Estimates for ideal, clean interfaces

* Ru5Si3(010) with a HfSi(210) overlayer: estimated r2SCAN+rVV10 separation work 3.48 J m⁻²
* Ir(111) on an ilmenite-type MgTiO3(0001) substrate: estimated r2SCAN+rVV10 (remark: this method failed a lab check: a work of adhesion's change between two substrates) ideal work of separation (W_sep) 0.99 J m⁻²
* Pm-3m FeNi3(100) on I4/mmm Pt2Si(101): estimated r2SCAN+rVV10 separation work 3.37 J m⁻²
* CoSn2(101) with an IrSi(010) overlayer: estimated r2SCAN+rVV10 separation work 2.5 J m⁻²
* Li2CeP2(0001) with a Pb(111) overlayer: estimated r2SCAN+rVV10 (remark: this method failed a lab check: work of separation) separation work 0.65 J m⁻²
* SiO2(001) [P4_12_12] with a NdSF(001) overlayer: estimated r2SCAN+rVV10 separation work 1.29 J m⁻²
* Pm-3n Nb3Sn(110) on I4/mmm Ca4P2O(001): estimated r2SCAN+rVV10 (remark: this method failed a lab check: work of separation) separation work 2.09 J m⁻²
* Hf3Al3C5(0001) with a SrPd2(100) overlayer: estimated r2SCAN+rVV10 separation work 3.09 J m⁻²
* P-62m TaN(11-20) on I-42d AgInSe2(110): estimated r2SCAN+rVV10 (remark: this method failed a lab check: work of separation) separation work 0.59 J m⁻²
* AgMg(110) on Y-ended YB2(11−21) (aluminium diboride structure): estimated r2SCAN+rVV10 (remark: this method has passed no lab check, and failed one on pairs that react) ideal work of separation (W_sep) 1.54 J m⁻²
* LaInO3(110) with a Cr(100) overlayer: estimated r2SCAN+rVV10 (remark: this method failed a lab check: work of separation) separation work 1.96 J m⁻²
* Pm-3m PaIr3(110) on Pnma SrY2O4(100): estimated r2SCAN+rVV10 (remark: this method failed a lab check: work of separation) separation work 1.53 J m⁻²
* B6O(10-11) with a SrPd5(10-10) overlayer: estimated r2SCAN+rVV10 (remark: this method failed a lab check: work of separation) separation work 3.05 J m⁻²
* KCl(110) with a ScPtSb(110) overlayer: estimated r2SCAN+rVV10 separation work 0.78 J m⁻²
* Pm-3m RbCaF3(110) on F-43m InSb(110): estimated r2SCAN+rVV10 separation work 0.69 J m⁻²
* Ag2SO4(001) with a ZrTe2(0001) overlayer: estimated r2SCAN+rVV10 (remark: this method failed a lab check: work of separation) separation work 0.4 J m⁻²
* Fm-3m Ni(111) on Fd-3m C(111): estimated r2SCAN+rVV10 (remark: this method failed a lab check: work of separation) separation work 5.24 J m⁻²
* TaB(111) with a Co2Si(101) overlayer: estimated r2SCAN+rVV10 separation work 5.46 J m⁻²
* FeSe2(001) with a SrHg(110) overlayer: estimated r2SCAN+rVV10 (remark: this method failed a lab check: work of separation) separation work 1.68 J m⁻²
* TiO2(101) [I4_1/amd] with an InSe(0001) [P6_3/mmc] overlayer: estimated r2SCAN+rVV10 separation work 0.28 J m⁻²
* Ba2ZnAs2(010) with a Sr2NI(0001) overlayer: estimated r2SCAN+rVV10 separation work 0.31 J m⁻²
* ThRh3(100) with an In(110) overlayer: estimated r2SCAN+rVV10 separation work 3.84 J m⁻²
* Pm-3m BaNbO3(110) on Pnma SrSnO3(001): estimated r2SCAN+rVV10 (remark: this method failed a lab check: work of separation) separation work 3.29 J m⁻²
* Co2FeAl(111) with a Ti2O(0001) overlayer: estimated r2SCAN+rVV10 separation work 5.47 J m⁻²
* Bi4Te3(10-14) with a Ti(0001) overlayer: estimated r2SCAN+rVV10 (remark: this method failed a lab check: work of separation) separation work 2.63 J m⁻²
* I4/mmm TiH2(101) on I4/mcm Zr2Ni(110): estimated r2SCAN+rVV10 separation work 2.65 J m⁻²
* Ni(111) with a PdAs2(111) overlayer: estimated r2SCAN+rVV10 separation work 3.16 J m⁻²
* Ta2GaC(0001) with a Rh2P(111) overlayer: estimated r2SCAN+rVV10 separation work 4.45 J m⁻²
* SnO2(100) with a Pd3B(110) overlayer: estimated r2SCAN+rVV10 (remark: this method failed a lab check: work of separation) separation work 1.83 J m⁻²
* Cu3Al(001) with a Na(100) overlayer: estimated r2SCAN+rVV10 separation work 1.34 J m⁻²
* Fm-3m GdSb(100) on Fm-3m LaSe(100): estimated r2SCAN+rVV10 separation work 1.54 J m⁻²
* Ag3Sn(021) with a TiC(100) overlayer: estimated r2SCAN+rVV10 separation work 1.59 J m⁻²